Machine-learning estimates, not calculations

compound; symmetry; case; method; remark; result
wurtzite ZnO; -; scandium on the zinc site beside substitutional nitrogen on the oxygen sublattice; estimated HSE06; shallow levels aren't counted; +1/0 ionization level above the VBM 0.7 eV
zinc-blende GaAs; F-43m; B_Ga substitutional defect immediately neighbouring a single Na atom replacing Ga; ML-HSE06; shallow levels aren't counted; -1/-2 ionization level above the VBM 0.42 eV
anatase (TiO2); -; 1NN complex of an extra Cr atom between lattice sites with F substituting for O; ML-predicted HSE06; shallow levels aren't counted; thermodynamic charge transition level (+3/+2) from the valence band 2.6 eV
rhombohedral LaAlO3; -; Ga on Al's site next to Si on Al's site; estimated HSE06; shallow levels aren't counted; +2/+1 level, VBM-referenced 0.05 eV
Cu2O; Pn-3m; N_i defect directly beside Fe at a site normally held by Cu; surrogate HSE06; shallow levels aren't counted; ε(+1/0) − E_V 0.3 eV
monoclinic HfO2; -; complex of carbon on the hafnium site and a fluorine interstitial; surrogate HSE06; -; binding energy with the Fermi level at mid-gap 1.11 eV
SiC; P63mc; Sr substituting C and migrating via a C vacancy carrying total charge +2, 4H; ML-estimated r2SCAN; -; migration barrier 5.03 eV
c-In2O3; -; one Te atom in place of a host O atom directly beside one Ta atom in place of a host In atom; ML-predicted HSE06; shallow levels aren't counted; thermodynamic +6/+4 level above the valence band 0.33 eV
zinc-blende GaSb; -; Hf occupying one Ga site adjacent to Ga substituting for Sb; ML-HSE06; -; binding energy of the complex formed via Ga_Sb(-2) + Hf_Ga(+1) → Ga_Sb–Hf_Ga(-1) 0.77 eV
w-AlN; -; nearest-neighbor pair of substitutional Mn on the Al sublattice and Mg in place of one Al atom; ML-predicted HSE06; shallow levels aren't counted; transition level above valence band (0/-1) 1.84 eV
rutile SnO2; P42/mnm; nearest-neighbor pair of a Nb atom occupying a Sn site and substitutional As on the O sublattice; ML-predicted HSE06; shallow levels aren't counted; (+1/0) level measured from the valence band maximum 1.7 eV
α-quartz SiO2; -; As at an O site paired with S at an O site; ML-HSE06; -; binding energy (positive if they attract) (Fermi level at mid-gap) 0.67 eV